Formula	Space group	Method	Result
magnesium indium aluminum oxide Mg$_{2}$InAlO$_{5}$	R3m, rhombohedral	ML-r²SCAN	ε$_{∞}$ (r2SCAN) 3.28
ML SnO/Pt (110) interface	-	ML-r²SCAN+rVV10	unrelaxed work of separation W$_{sep}$ 2.98 J/m2